Estimated by a model fitted to DFT

{"formula": "Nb₃B₄(101) deposited on Au(100)", "xc": "surrogate r2SCAN+rVV10", "work of separation [J/m²]": 3.33}